{"formula": "hexagonal Hf2N2Se", "sg": "P6_3/mmc", "case": "nitrogen-site vacancy", "xc": "ML-DD-RSH-CAM", "remark": "further charges may be stable", "transition level above valence band (+1/0) [eV]": 1.47}
{"formula": "tetragonal silicon(IV) sulfide", "sg": "I-42d", "case": "nitrogen atom occupying a sulfur lattice site", "xc": "ML-HSE06 hybrid DFT", "remark": "further charges may be stable", "transition level above valence band (0/-1) [eV]": 1.02}
{"formula": "SrGa2Te4", "sg": "Pnma", "xc": "ML-r2SCAN+rVV10", "mean lattice thermal conductivity with one isotope of each element at 300 K by the Boltzmann equation in r2SCAN [W/(m K)]": 1.07}
{"formula": "(0001) hexagonal Hf2Ga surface", "sg": "P6_3/mmc", "xc": "ML-r2SCAN meta-GGA", "work function [eV]": 3.51}
{"formula": "amorphous gallium phosphorus germanium oxide (P/(Ga+P+Ge) = 0.22, Ge/(Ga+P+Ge) = 0.16)", "xc": "ML-r2SCAN+rVV10", "remark": "a learned potential made the glass", "formation energy [eV/atom]": -2.07}
{"formula": "ZnSe(110) [F-43m]/ZrN(100) [Fm-3m]", "xc": "ML-r2SCAN+rVV10", "remark": "this method failed a lab check", "work of separation [J/m²]": 0.98}
{"formula": "Cs2MgP2O7", "sg": "C2/c", "xc": "ML-r2SCAN meta-GGA", "formation energy [eV/atom]": -2.64}
{"formula": "cubic Mg2Ta2O7", "sg": "Fd-3m", "case": "interstitial silver", "xc": "an ML model of the study of a defect (r2SCAN, against HSE06's band edges, with one trapped carrier's self-interaction removed)", "remark": "further charges may be stable", "defect's formation energy in mid-gap, under the growth that favours it [eV]": 3.09}
{"formula": "(010) orthorhombic V6Mo5Cr surface", "sg": "Cmmm", "xc": "ML-r2SCAN meta-GGA", "work function [eV]": 4.66}
{"formula": "(0001) trigonal Zr8Sc4As2Au4C9 surface", "sg": "P-3m1", "xc": "ML-r2SCAN meta-GGA", "work function [eV]": 4.24}
{"formula": "monoclinic Rb2TlO3", "sg": "C2/c", "xc": "ML-r2SCAN+U", "shear modulus [GPa]": 15.3}
{"formula": "monoclinic Ca3Ga2P4", "sg": "C2/c", "case": "oxygen atom occupying a phosphorus lattice site, defect formation energy minimized over growth conditions", "xc": "ML-r2SCAN with HSE06 band edges", "remark": "further charges may be stable", "formation energy with Fermi level in mid gap [eV]": 1.88}
{"formula": "Ta2Se3(10-1) [P2_1/m]/Cu(110) [Fm-3m], coincidence cell 3", "xc": "ML-r2SCAN+rVV10", "remark": "this method failed a lab check", "work of separation [J/m²]": 1.20}
{"formula": "amorphous SiBON (26.2 at.% Si, 12.9 at.% B, 39.6 at.% O and 21.3 at.% N)", "xc": "ML-r2SCAN+rVV10", "remark": "a learned potential made the glass", "Young's modulus [GPa]": 97}
{"formula": "amorphous Hf-Te-O (cation ratio Hf:Te = 67:33)", "xc": "ML-r2SCAN+rVV10", "remark": "a learned potential made the glass", "Young's modulus [GPa]": 95}
{"formula": "amorphous Sb51Se32S17", "xc": "ML-r2SCAN+rVV10", "remark": "a learned potential made the glass", "formation energy [eV/atom]": -0.12}